Zn8Ga3CrO8N4 (space group P1, No. 1)
functional: ML-r²SCAN
formation energy: -1.23 eV per atom

LiBaNbO4 (space group P31c, No. 159)
functional: ML-r²SCAN
formation energy: -2.92 eV per atom

SnSb3Te8As12 (space group P6mm, No. 183)
functional: ML-r²SCAN+rVV10
formation energy: 0.00 eV per atom

HgCr2Se4 (space group Fd-3m, No. 227)
functional: ML-r²SCAN
formation energy: -0.70 eV per atom